Q: What does ML-r2SCAN+rVV10 on a learned potential's paths give for Bi migration by the vacancy mechanism in Cd2Bi3 [Immm] (path: the easiest)?
A: The migration energy is 0.35 eV.

Task: estimate the ML-DFT-r2SCAN result for tetragonal Li2MgSnF8 [I-4, #82].
Answer: hole effective mass m_p* 13.8 m_0

Task: estimate the ML-DFT-r2SCAN result for monoclinic Na2RhSnO6(11-2) [P2_1/c, #14].
Answer: workfunction 6.04 eV

Task: estimate the ML-DFT-r2SCAN result for hexagonal BaMg3Ta3B2O18 [P6/mmm, #191].
Answer: bulk modulus B_0 121 GPa

Task: estimate the ML-r2SCAN+rVV10 result for the (0001) surface of NaNbSe2 [P63/mmc].
Answer: valence band maximum below the vacuum level 1.96 eV

Task: estimate the ML-DFT-r2SCAN result for the (010) surface of Zn2MnSnO6 [Pc].
Answer: surface energy γ 1.41 J/m²

Q: What does ML-r2SCAN+rVV10 give for KI [Fm-3m] (remark: without LO-TO splitting)?
A: The highest optical phonon frequency at Γ is 110 cm⁻¹.

Task: estimate the ML-r2SCAN+D3 result for amorphous Sb52Te2S46 (remark: a learned potential made the glass).
Answer: formation energy per atom -0.12 eV/atom

Task: estimate the ML-DFT-r2SCAN result for MgFe2Ir3 [P4/mmm].
Answer: predicted band gap E_g 0.00 eV

Q: What does ML-r2SCAN+rVV10 give for monoclinic Sn5N6(33-1) [C2/m, #12]?
A: The surface energy γ is 1.04 J/m².

Q: What does ML-r2SCAN+rVV10 give for triclinic C23H14O3 [P-1, #2]?
A: The predicted band gap E_g is 2.11 eV.

Task: estimate the ML-r2SCANh result for hexagonal TlAgSO4 [P6_3, #173].
Answer: total (electronic + ionic) dielectric constant 10.9

Q: What does ML-r2SCAN with HSE06's shift give for amorphous Sb46As24Te30 (remark: a learned potential made the glass; this method failed a lab check)?
A: The predicted Tauc bandgap E_g is 0.37 eV.

Q: What does ML-DFT-r2SCAN give for orthorhombic AlThF7 [P2_12_12_1, #19] (calculated at 300 K)?
A: The isotope-pure lattice thermal conductivity (LTC) is 1.95 W m⁻¹ K⁻¹.

Q: What does ML-r2SCAN+rVV10 give for Ge6Te72Se22 glass (at.%) (remark: a learned potential made the glass)?
A: The dens. is 5.39 g/cm^3.

Task: estimate the ML-DFT-r2SCAN result for monoclinic Ti21Cr3Sn6Sb2 [Cm, #8].
Answer: Drude plasma energy ħΩ_p 1.30 eV

Task: estimate the ML-r2SCAN+rVV10 result for P-3m1 Ta2C(01-11) on Cmcm Fe3Al2Si4(010) (remark: this method failed a lab check).
Answer: work per unit area to separate the interface into two free surfaces 3.66 J/m²

Q: What does ML-r2SCAN+rVV10 with HSE06 band edges give for 1L-WSi2N4 supported on Au(111) (remark: this method failed a lab check)?
A: The Schottky barrier to the conduction band is 1.56 eV.

Q: What does ML-DFT-r2SCAN give for hexagonal Sr3Li3IrGa2 [P-62m, #189]?
A: The Drude plasma energy ħΩ_p is 3.04 eV.

Q: What does ML-r2SCAN with HSE06 band edges give for the point defect V_{Na} in tetragonal Na8N2Te [I4_1md, #109] (remark: further charges may be stable)?
A: The (0/1−) thermodynamic transition level above the valence band edge is 0.78 eV.

Task: estimate the ML-DFT-r2SCAN result for orthorhombic Y3SbPdO5F4 [C222, #21].
Answer: bulk modulus B_0 130 GPa

Task: estimate the ML-DFT-r2SCAN result for orthorhombic BaMg2MnGaGe2(110) [Cmmm, #65].
Answer: surface energy γ 0.82 J/m²

Task: estimate the ML-r2SCAN with HSE06 band edges result for the point defect Mg_{Cu} in orthorhombic CuNbS3 [Pnma, #62] (in the growth regime where the defect forms most readily) (remark: further charges may be stable).
Answer: E_form (E_F at midgap) 0.77 eV

Q: What does ML-DFT-r2SCAN give for the TaNi3/ZnS(001) metal-semiconductor junction?
A: The areal energy density of the interface is 1.28 J/m².